Surrogate-model predictions

{"formula": "GaInO4Zn", "sg": "#10", "case": "defect pair of sodium replacing indium and lithium replacing indium, chemically ordered alloy", "xc": "surrogate DFT-HSE06", "binding energy (positive if they attract) (between neutral defects) [eV]": 1.35}
{"formula": "O2Ti", "sg": "#141", "case": "diffusion of oxygen-site silicon via oxygen vacancies, anatase, charge state 0", "xc": "surrogate DFT-HSE06", "migration barrier [eV]": 2.34}
{"formula": "O2Si", "sg": "#154", "case": "Fe_i migration, α-quartz, charge state +3", "xc": "ML-DFT-r2SCAN", "migration barrier [eV]": 0.24}
{"formula": "tungstenite (S2W)", "sg": "#194", "case": "defect pair of tin replacing tungsten and iron replacing tungsten", "xc": "ML-estimated DFT-HSE06", "remark": "shallow levels aren't counted", "transition level above valence band (0/-1) [eV]": 0.22}
{"formula": "monoclinic O2Zr", "case": "defect pair of tungsten replacing zirconium and niobium replacing zirconium", "xc": "estimated DFT-HSE06", "remark": "shallow levels aren't counted", "transition level above valence band (+2/+1) [eV]": 3.35}
{"formula": "AlN", "case": "defect pair of interstitial carbon and iron replacing aluminum", "xc": "surrogate DFT-HSE06", "remark": "shallow levels aren't counted", "transition level above valence band (+2/+1) [eV]": 1.09}
{"formula": "BN", "sg": "#216", "case": "diffusion of nitrogen-site chlorine via nitrogen vacancies, zinc-blende, charge state +3", "xc": "estimated DFT-HSE06", "migration barrier [eV]": 6.7}
{"formula": "molybdenite (MoS2)", "sg": "#194", "case": "defect pair of yttrium replacing molybdenum and lithium replacing molybdenum", "xc": "surrogate DFT-HSE06", "remark": "shallow levels aren't counted", "transition level above valence band (0/-1) [eV]": 0.08}
{"formula": "beta-N4Si3", "case": "defect pair of scandium replacing silicon and hafnium replacing silicon", "xc": "ML-predicted DFT-HSE06", "binding energy (positive if they attract) (Hf_Si(0) + Sc_Si(0) → Hf_Si–Sc_Si(0)) [eV]": 0.16}
{"formula": "AsGa", "case": "defect pair of niobium replacing gallium and niobium replacing gallium", "xc": "estimated DFT-HSE06", "binding energy (positive if they attract) (Fermi level at the valence band's top) [eV]": -0.76}
{"formula": "GaP", "case": "defect pair of fluorine replacing phosphorus and fluorine replacing phosphorus", "xc": "ML-predicted DFT-HSE06", "binding energy (positive if they attract) (F_P(+2) + F_P(+2) → F_P–F_P(+4)) [eV]": -0.68}
{"formula": "2H-WSe2", "sg": "P63/mmc", "case": "Na on W's site next to Ni on W's site", "xc": "ML-estimated DFT-HSE06", "remark": "shallow levels aren't counted", "transition level above valence band (+1/0) [eV]": 0.02}
{"formula": "Ge", "case": "defect pair of beryllium at a substitutional site and barium at a substitutional site", "xc": "estimated DFT-HSE06", "binding energy (positive if they attract) (between neutral defects) [eV]": 1.92}
{"formula": "CSi", "sg": "#186", "case": "Ti_i migration, 4H, charge state +4", "xc": "estimated DFT-r2SCAN", "migration barrier [eV]": 2.78}
{"formula": "N2OSi2", "sg": "#36", "case": "defect pair of titanium replacing silicon and boron replacing silicon", "xc": "ML-predicted DFT-HSE06", "binding energy (positive if they attract) (B_Si(-1) + Ti_Si(-1) → B_Si–Ti_Si(-2)) [eV]": -0.39}
{"formula": "In2O3", "sg": "Ia-3", "case": "Zn migration by the interstitial mechanism, bixbyite, charge 0", "xc": "estimated DFT-r2SCAN", "migration barrier [eV]": 0.71}
{"formula": "Si", "case": "defect pair of interstitial chromium and interstitial chromium", "xc": "ML-predicted DFT-HSE06", "binding energy (positive if they attract) (Cr_i(+1) + Cr_i(+1) → Cr_i–Cr_i(+2)) [eV]": 0.21}
{"formula": "α-Al2O3", "case": "defect pair of an oxygen self-interstitial and interstitial nickel", "xc": "surrogate DFT-HSE06", "binding energy (positive if they attract) (Ni_i(0) + O_i(-2) → Ni_i–O_i(-2)) [eV]": 0.71}
{"formula": "HfO2", "sg": "Pca21", "case": "F on O's site next to interstitial Co", "xc": "ML-DFT-HSE06", "remark": "shallow levels aren't counted", "transition level above valence band (-3/-4) [eV]": 5.88}
{"formula": "HfZrO4", "sg": "Pc", "case": "Cu migration by the interstitial mechanism, ordered ferroelectric, charge -1", "xc": "ML-estimated DFT-r2SCAN", "migration barrier [eV]": 1.21}
{"formula": "OZn", "case": "defect pair of tin replacing zinc and nitrogen replacing oxygen", "xc": "surrogate DFT-HSE06", "binding energy (positive if they attract) (N_O(-1) + Sn_Zn(+2) → N_O–Sn_Zn(+1)) [eV]": 1.81}
{"formula": "cubic BAs", "sg": "F-43m", "case": "P on B's site next to interstitial Cl", "xc": "estimated DFT-HSE06", "remark": "shallow levels aren't counted", "transition level above valence band (0/-1) [eV]": 1.56}
{"formula": "MgO", "case": "defect pair of chlorine replacing oxygen and chlorine replacing oxygen", "xc": "estimated DFT-HSE06", "binding energy (positive if they attract) (Cl_O(+1) + Cl_O(+1) + 2 e⁻ → Cl_O–Cl_O(0)) [eV]": 0.07}
{"formula": "diamond (C)", "case": "defect pair of interstitial manganese and tin at a substitutional site", "xc": "surrogate DFT-HSE06", "binding energy (positive if they attract) (Sn_C(0) + Mn_i(+2) → Sn_C–Mn_i(+2)) [eV]": 0.63}